Estimates, from a fitted model

# ML-estimated elastic constant C44 [GPa]; ML-estimated coefficient of thermal expansion [10⁻⁶/K]
KGd$_{3}$F$_{10}$ | 35, 16
Ta$_{3}$Ge | 72, 6.5
Ti$_{0.2}$Ni$_{1.8}$ (Pm$\bar{3}$m, no. 221) | 120, 12
Ba0.1La0.9Pb3 | 27, 18
ZnAl | 30, 23
SmMnNbP$_{2}$S$_{2}$ | 48, 11
BaSb$_{3}$ | 19, 15
K$_{3}$AgW$_{2}$O$_{8}$ | 14, 22
V$_{1.4}$Ru$_{0.6}$ | 110, 7.3
Mn$_{2.187}$Co$_{0.243}$Fe$_{0.47}$Ca$_{0.12}$Ga$_{1.98}$Ge$_{3}$S$_{12}$ | 24, 9
HoNi2Co2C | 57, 10
In$_{0.92}$Bi$_{0.08}$ | 10, 26
LaCo$_{3}$As$_{4}$ | 67, 13
EuTe$_{0.25}$S$_{0.75}$ (Fm$\bar{3}$m, no. 225) | 25, 14
Cd2Te | 14, 21
Sm$_{2}$Fe$_{15}$Sn$_{2}$ | 71, 12
In0.6Al0.4 | 11, 26
Cu2Sn | 40, 19
TeGa$_{2}$S$_{2}$ | 24, 9
V$_{0.16}$Pt$_{0.84}$ | 110, 10
Zr3P4 | 64, 10
Ni$_{0.7}$Pt$_{0.3}$ | 110, 12
Mg$_{0.57}$Zn$_{0.43}$S | 24, 6.6
Al2BP3O12 | 39, 12
SmTe$_{2}$PCl$_{10}$ | 7.3, 27
LiBr0.2I0.8 | 14, 56
In$_{1.1}$Pd$_{0.9}$ | 41, 15
Al0.85La0.15N | 90, 5.4
Se$_{0.66}$O$_{0.34}$ | 10, 30
CoCl$_{3}$ (cobalt trichloride) | 11, 24
TaNbCo | 72, 7.8
Er$_{7}$InCo$_{4}$Si$_{12}$ | 72, 11